compound & space group & system & theory & remark & result \\
\hline
Ag₂GaInSe₄ & I4̄ & antisite Ag on the Ga sublattice & ML-HSE06 & further charges may be stable & (-1/0) level relative to the valence band maximum 0.4 eV \\
junction between AlSb₀.₅₆₂₅As₀.₄₃₇₅ and Al₀.₈₇₅In₀.₁₂₅As, pseudomorphic on GaSb(001) & - & - & ML-HSE06+SOC & this method failed a lab check & conduction band offset of In₀.₁₂₅Al₀.₈₇₅As with respect to AlAs₀.₄₃₇₅Sb₀.₅₆₂₅ -0.2 eV \\
junction between Sn₀.₀₃₁₂₅Ge₀.₉₆₈₇₅ and Ge₀.₈₁₂₅Si₀.₁₈₇₅, pseudomorphic on Si₀.₈₄₃₇₅Ge₀.₁₅₆₂₅(001) & - & - & ML-HSE06+SOC & this method failed a lab check & conduction band offset of Si₀.₁₈₇₅Ge₀.₈₁₂₅ with respect to Ge₀.₉₆₈₇₅Sn₀.₀₃₁₂₅ -0.1 eV \\
MgBe₃O₄ & P6̄2c & - & ML-HSE06 with spin-orbit coupling where it matters, averaged at 300 K, over all directions & - & direction-averaged hole mass from HSE06 2.0 m_0 \\
NiCo₃O₈ & R3̄m & - & ML-r²SCAN+U and HSE06 & - & low-frequency dielectric constant 12 \\
Au5Zn & P-6m2 & - & ML-r2SCAN & - & predicted energy band gap 0.0 eV \\
NdBe₂BN₃H & Ama2 & - & ML-r²SCAN+D3 & 4f levels left out & predicted energy band gap 2.3 eV \\
Er₂Ni₂Ga & Immm & (011) surface plane & an ML model of the study of adsorption in HSE06 (starting from r²SCAN's structures) & - & E_ads(H) from HSE06 -0.8 eV \\
CdTe(110)/In₂O₃(100) & - & - & ML-r²SCAN+rVV10 with HSE06 band edges & - & valence band offset of CdTe with respect to In₂O₃ 2.2 eV \\
Sr2ZnAsP & Cmc21 & (131) surface & ML-r²SCAN+rVV10 & - & IP 3.4 eV \\
Cu₃Si₄Ag₉Pd₁₂Pt₄ & R3 & - & ML-r2SCAN & - & Drude plasma frequency 3.8 eV \\
Zr₂As₂TeSe & Imm2 & - & ML-r²SCAN+rVV10 & - & elastic shear modulus 65 GPa \\